Estimates, from a fitted model

Update: Cu3Sr3Sc4O12 ML-estimated highest optical phonon frequency is 740 cm⁻¹.
Update: Pbcn Na4Sb2N3O9F7 ML-estimated volume per atom is 13.60 Å^3.
Update: SrSe2 (P-3m1) ML-estimated direct gap is 2.52 electron-volts.
Update: Ba2O ML-estimated bulk modulus is 20.9 GPa.
Update: Pt0.49Si0.51O2 ML-estimated formation enthalpy is -1.74 eV atom⁻¹.
Update: Cmcm Cd2CsBr3 ML-estimated band gap is 2.88 eV.
Update: Be2Al ML-estimated highest optical phonon frequency is 670 cm⁻¹.
Update: I-43d Sm2BaO4 ML-estimated band gap is 4.60 eV.
Update: Cu3Ca2O5 ML-estimated dielectric constant is 14.0.
Update: K3CrC6Al6 ML-estimated refractive index is 3.11.
Update: Eu5Si3 ML-estimated formation enthalpy is -0.64 eV atom⁻¹.
Update: TiCo0.49Ni0.51O3 ML-estimated band gap is 2.08 eV.